Surrogate-model predictions

According to estimated DFT-HSE06, the Si-Y pair (Si_O–Y_Ti) in anatase titanium dioxide (I41/amd, no. 141) has a pairing energy for EF = Ev + Eg/2 (positive if bound) of 0.82 eV.
At the ML-estimated DFT-HSE06 level, the Cl-Li pair (Cl_i–Li_i) in Si2N2O (disilicon dinitride oxide) (Cmc21, no. 36) (remark: shallow levels aren't counted) shows a (+2/+1) charge transition level below the CBM of 5.37 eV.